ML estimates (not first-principles results)

According to ML-DFT-r2SCAN, Sr3Mg7Pd4 (C2/m) has an elastic constant (C44) of 24.9 GPa.
According to ML-DFT-r2SCAN, DyPtC2 (Amm2) has an elastic constant (C44) of 101.5 GPa.
According to ML-r²SCAN+rVV10 and r²SCAN, NaSnP (P6_3mc) has an elastic constant (C44) of 15.6 GPa.
According to ML-DFT-r2SCAN, Ta2V3Mo6 (Cm) has an elastic constant (C44) of 82.2 GPa.
At the ML-DFT-r2SCAN level, Hf3CuO (Pm-3m) shows an elastic constant (C44) of 63.4 GPa.
At the ML-DFT-r2SCAN level, BaAlGeF (P4/nmm) shows an elastic constant (C44) of 31.7 GPa.
According to ML-DFT-r2SCAN, Na5Ni3Mo2N3Cl3 (P4mm) has an elastic constant (C44) of 17.3 GPa.
According to ML-DFT-r2SCAN, Eu2Cu(CrO4)2(OH)4 (P2_1/c) has an elastic constant (C44) of 33.3 GPa.